Estimates, from a fitted model

# ML-estimated band gap [electron volts]
Nd$_{3}$SiAgS$_{7}$ (P6$_{3}$) 2.56
As$_{0.6}$P$_{0.4}$ 0.21
K$_{2}$BaCo(PO$_{4}$)$_{2}$ 3.81
Ba0.5Sr0.5SO4 8.15
CuIn$_{0.8}$Ga$_{0.2}$Se$_{2}$ (I$\bar{4}$2d) 1.09
Sr2BeO2Cl2 5.81
B$_{4}$AgH$_{6}$C$_{3}$Cl 3.37
LiNaMoO$_{4}$ 4.44
Zn$_{1.8}$Cu$_{0.2}$MgO$_{4}$ 2.69
Na$_{6}$Nb$_{3}$S$_{13}$Tl$_{5}$ 2.30
LiCr$_{0.94}$Fe$_{0.06}$O$_{2}$ 2.47
Te$_{10}$BeCd$_{8}$Hg$_{2}$Se 1.07
Bi$_{2}$CuAgSe$_{4}$ 0.53
Rb$_{3}$CoO$_{3}$ 1.36
Cs$_{2}$Pt$_{0.7}$Te$_{0.3}$Cl$_{6}$ 2.03
FeNi$_{2}$Sb$_{4}$Pb$_{6}$O$_{19}$ 2.33
NiGa1.5In0.5Se4 1.17
CuBSe0.2S1.8 3.33
Na$_{3}$SbNb$_{2}$S$_{0.04}$Se$_{10.96}$ 1.47
Gd$_{2}$CaZnO$_{5}$ 4.78
Zn$_{0.986}$Te$_{0.755}$As$_{0.0207}$Sb$_{0.2383}$ (F$\bar{4}$3m) 1.59
SnH$_{7}$Cl$_{3}$S$_{4}$ 3.20
Pd0.99Pt0.01Cl2 1.84
Cs$_{2}$SnBr$_{4.77}$Cl$_{1.23}$ 3.30
Ni$_{2}$Cd$_{0.08}$Hg$_{0.92}$SnTe$_{4}$ 0.33
AgZn$_{2}$InSe$_{4}$ 1.42
Sc$_{6}$Ni$_{3}$H$_{16}$O$_{20}$ 3.99
CdBiO$_{2}$F (I4/mmm) 3.07
Na$_{7}$NbAs$_{4}$ 1.27
Mg$_{2}$Sc$_{3}$Ag$_{3}$Se$_{8}$ 1.53
Nb$_{6}$VTa$_{1.2}$Sb$_{1.8}$O$_{25}$ 3.14
Ba$_{2}$ZnCu$_{2}$(SO)$_{2}$ 2.59